## Ge4As2Te7(0001) on V3Sn(110)
ML-r²SCAN+rVV10 results
remark: this method failed a lab check
work of separation W_sep: 3.12 J/m2